Task: estimate the ML-r²SCAN+rVV10 result for 2L-Ir₃Te₄ (remark: this method failed a lab check).
Answer: work of separation 0.705 J m-2

Q: What does ML-DFT (r2SCAN) give for a (101̄2)-oriented Zr₃₀BeGa₄CBi₁₈ surface (P3̄1m)?
A: The work function φ is 3.80 eV.

Q: What does an ML model of the study of a defect (r²SCAN+rVV10, against HSE06's band edges) give for the Sb(Ge) defect in ordered GeSe₀.₂₅S₀.₇₅ (P1̄) (remark: further charges may be stable)?
A: The defect formation energy at mid-gap under the most favorable growth conditions is 0.79 eV.

Task: estimate the ML-r²SCAN+rVV10 result for a (101̄1)-oriented AmAlIn₃Br₃Cl₃ surface (P3m1).
Answer: surface energy γ 0.17 J m-2

Q: What does ML-r²SCAN with HSE06 band edges give for the IrSi/6H-SiC(0001̄) contact (remark: this method failed a lab check)?
A: The n-type SBH is 1.35 eV.

Task: estimate the ML-r²SCAN+rVV10 with HSE06 band edges result for TiN(001) on Si3N4(0001) (α-silicon nitride structure).
Answer: n-type SBH 3.60 eV

Q: What does ML-r²SCAN+rVV10 give for the NiSi₂(111)/1L-BiOI contact?
A: The unrelaxed work of separation W_sep is 0.28 J m-2.

Q: What does ML-DFT (r2SCAN) give for Zr₃GaH₂ (P4/mmm)?
A: The predicted E_gap is 0.00 eV.